crystal, space group, case, method, remark, result
Cu14GaSi, Amm2, (011) surface, ML-r2SCAN, -, adsorption energy of H by r2SCAN -0.4 eV
Rb2MoS4, Pnma, (010) surface, ML-r2SCAN+rVV10, -, surface energy 0.3 J/m2
O-terminated diamond (001) with a Sn overlayer, -, -, ML-r2SCAN, -, interface energy -2.0 J/m²
C6H6Br2O3, C2/m, "neutral oxygen vacancy (V_{O}), O-rich", ML-r2SCAN+rVV10, -, formation energy 2.3 eV
Ta, Im-3m, dilute S solute, ML-r2SCAN, -, heat of solution from its element -0.1 eV
a-Co49W12B34N5 (at.%), -, -, ML-r2SCAN, a learned potential made the glass, formation energy 0.0 eV/atom
a-HfSiO4 with a crystalline Hf3ZrN4 metal gate, -, -, ML-r2SCAN, a learned potential made the glass; this method failed a lab check, effective work function 4.8 eV
AgMoO8S2, Fm-3m, -, ML-r2SCAN+U, -, predicted band gap 3.8 eV
KScO2, R-3m, -, "ML-r2SCAN, quasi-harmonic to first order", -, mean linear thermal expansion at 300 K by r2SCAN 13 10⁻⁶/K
ScMnAlCd7NiPt, P2/m, -, ML-r2SCAN, -, shear modulus 34 GPa
Ga8GePd7PtZr2, Cmm2, -, ML-r2SCAN, -, predicted band gap 0.0 eV
(001)-oriented Ge2Ni2Sr surface, I4/mmm, -, an ML model of the study of adsorption in HSE06+D4 (starting from r2SCAN's structures), -, adsorption energy of H by HSE06+D4 -0.1 eV